Approximate values: calculated results with some random noise added.

For crystalline Ta₃NbC₄ on a-HfSiO₄, with 7 O/nm² at the interface (remark: a learned potential made the glass), we find the approximate r2SCAN unrelaxed work of separation to be about 2.03 J/m².
Note that the approximate r2SCAN unrelaxed work of separation for Co3Ta on amorphous SiO2 (remark: a learned potential made the glass) is about 0.7 J/m².
If you need the unrelaxed work of separation for Ba₃Lu on a-Al₂O₃ (remark: a learned potential made the glass), approximate r2SCAN gives about 2.40 J/m².
For NbTi on a-SiO₂ (remark: a learned potential made the glass), the unrelaxed work of separation expected from approximate r2SCAN is about 3.5 J/m².
